Output of a DFT surrogate for known or invented materials (not calculations):

1. BiCuOSe2Sr (P21/m, no. 11): ML-r²SCAN hole effective mass mh* 1.68 m_0
2. Cl3I2N5Po5 (P3m1, no. 156): ML-r²SCAN+rVV10 hole effective mass mh* 1.20 m_0
3. Al2CrF8 (aluminum chromium fluoride) (Pca21, no. 29): ML-r²SCAN+U+rVV10 hole effective mass mh* 21.3 m_0
4. CsCr5S8 (C2/m): ML-r²SCAN hole effective mass mh* 2.41 m_0
5. Na3ErCl6 (sodium erbium chloride) (P21/c, no. 14): ML-r²SCAN+rVV10 hole effective mass mh* 4.8 m_0
6. LaMn3Fe4O12 (lanthanum manganese iron oxide) (Im-3, no. 204): ML-r²SCAN+U hole effective mass mh* 2.90 m_0
7. AlF12RbSb2Sr (P312, no. 149): ML-r²SCAN hole effective mass mh* 6.7 m_0
8. CsLi2I3 (cesium lithium iodide) (P-4m2, no. 115): ML-r²SCAN+rVV10 hole effective mass mh* 1.74 m_0
9. AgBeCe2MgNa3Te8 (C222, no. 21): ML-r²SCAN+rVV10 hole effective mass mh* 1.09 m_0
10. Br3Cl4Nb3Pd (P3m1, no. 156): ML-r²SCAN+rVV10 hole effective mass mh* 6.6 m_0
11. HoRh3O6 (holmium rhodium oxide) (C2/m, no. 12): ML-r²SCAN hole effective mass mh* 4.3 m_0
12. CrHgIO6 (P312, no. 149): ML-r²SCAN hole effective mass mh* 6.0 m_0